Estimates, from a fitted model

For each compound: ML-estimated volume per atom [Å³]; ML-estimated room-temperature thermal conductivity [W/mK]
NdSnFeSe$_2$O$_9$ | 13.98, 2.02
AgCl2GaS | 24.4, 0.63
NdHCrSe5 | 21.3, 1.00
NaH4FO2 | 9.76, 2.24
cesium tungsten iodide CsWI$_4$ | 41.4, 0.73
N4H2ClO4 | 12.44, 1.87
CsCu(SO4)Cl | 18.75, 1.75
PrCr2CuO8 | 14.07, 2.32
K2AsH3O5 | 13.62, 1.21
TlInSiSe$_4$ | 28.5, 0.53
BaCoC$_2$NO$_{13}$ | 16.07, 1.69
SbCoFeO$_6$ | 10.27, 9.2
InH10C6Cl | 11.07, 1.64
Mn$_3$Cl$_3$Se$_9$NO$_4$ | 22.5, 1.21
Zr$_2$GeNi$_3$ | 14.71, 9.1
Sr$_3$V$_2$Se$_6$O$_{20}$ | 14.62, 1.32